Approximate values from a learned model for materials that may not exist (not first-principles results)

non-crystalline Si₄₀C₁₀N₅₀ (at.%, mass density 3.254 g cm⁻³) by ML-r2SCAN+rVV10 (remark: a learned potential made the glass) => Young's modulus 315 GPa
GaP₀.₅As₀.₅/Al₀.₇₅In₀.₂₅P interface, (001) orientation, at the in-plane lattice constant of GaAs by ML-HSE06 + SOC (remark: this method failed a lab check) => hole barrier from the first layer into the second 0.7 eV
Ag(111) on Ti-ended Ti2SC(0001) (211 MAX structure) by ML-r2SCAN+rVV10 (remark: this method failed a lab check) => work of separation 3.3 J/m²
Hf₂Zn₃Te₂O₁₂ in Pna2₁, orthorhombic by ML-r2SCAN => mean lattice thermal conductivity with one isotope of each element at 300 K by the Boltzmann equation in r2SCAN 2.2 W/(m K)
Ac₃AlO₆ in Cmc2₁, orthorhombic, Zr on the Ac site by ML-r2SCAN with HSE06 band edges (remark: further charges may be stable) => transition level above valence band (+1/0) 4.8 eV
HfZn₂Ga₂₀Rh₅Au₄ in Pm, monoclinic by ML-r2SCAN => formation energy -0.4 eV per atom
Y (0001)/WO₃ (010) by ML-r2SCAN+rVV10 with HSE06 band edges => electron barrier 0.0 eV
MgNiPdIn in F-43m, cubic by ML-r2SCAN => shear modulus 35 GPa
Sr₆Ga₅SiC in C2/m, monoclinic by ML-r2SCAN => phonon-limited resistivity at 300 K 118 μΩ cm
ScGa₂ contact on AlAs (001) by ML-r2SCAN => interface energy 0.4 J/m²
Ga4SnGeTe8 in P1 by ML-r2SCAN and r2SCAN+rVV10 => electronic permittivity 11
Bi₂Ge₃Se₆ in R-3m, rhombohedral by ML-HSE06+D3 => estimated band gap 0.6 eV
C₂H₁₀As₂N₂O₇ in I222, orthorhombic by ML-HSE06 => estimated band gap 6.1 eV
VGe2 on InGaAs2(110) by ML-r2SCAN with HSE06 band edges (remark: this method failed a lab check) => electron barrier -0.1 eV
amorphous Ti51Bi35La14 oxide by ML-r2SCAN+rVV10 (remark: a learned potential made the glass) => formation energy -2.8 eV/atom
Ni (100)/monolayer MoSSe (S side down) by ML-r2SCAN+rVV10 => unrelaxed work of separation 1.8 J/m²
TiSnNbO₆ in P-31c, trigonal by ML-r2SCAN+U => shear modulus 96 GPa
Sr₄ON₃ in Cmmm, orthorhombic by ML-r2SCAN => plasma frequency 1.3 eV
Tl₄N₆Se₅ (0001) surface in P-3m1, trigonal by ML-r2SCAN+rVV10 => surface energy 0.2 J/m²
CsTiF3 in Cmcm, (110) surface by ML-r2SCAN => surface energy 0.3 J/m²
ZnBe₂Se₃ in P4₂/mmc, tetragonal by ML-HSE06 => formation energy -0.8 eV per atom
RuAl (110)/ZnTiO₃ (0001) by ML-r2SCAN+rVV10 with HSE06 band edges => electron barrier 1.7 eV
ScV₇O₁₀ (111) surface in P1, triclinic by ML-RPBE => adsorption energy of H by RPBE -0.5 eV
monolayer WSSe (Se side down) on NiAl(110) by ML-r2SCAN+rVV10 => unrelaxed work of separation 0.5 J/m²
non-crystalline Hf₀.₈₁Al₀.₁₉O₁.₂₇N₀.₄₂₃ by ML-r2SCAN+rVV10 (remark: a learned potential made the glass) => density 8.9 g/cm³
SrMg₂Bi₂ in C2/m, monoclinic by ML-r2SCAN => electronic permittivity by r2SCAN 12
non-crystalline 60.6In₂O₃·22.9B₂O₃·16.5TeO₂ by ML-r2SCAN+rVV10 (remark: a learned potential made the glass) => formation energy -2.0 eV/atom
CaMg₅In₆Se₃S₁₂ in Immm, orthorhombic by ML-r2SCAN+rVV10 => bulk modulus 76 GPa
non-crystalline Si₀.₈₂Sc₀.₁₈O₁.₆₆₃N₀.₁₆₄ by an ML model of a learned potential => density 2.5 g/cm³
SbCs3O4 in Pm-3n by ML-HSE06 => estimated band gap 3.8 eV
Y₄Rh₂AgFe in I4/mmm, tetragonal by ML-r2SCAN => shear modulus 32 GPa
CuAlSe2 in I-42d, (110) surface by ML-RPBE => adsorption energy of H by RPBE 0.7 eV